The ML-estimated linear thermal expansion coefficient of Cu0.43Zn0.57O (Fm-3m) equals 9 10⁻⁶/K.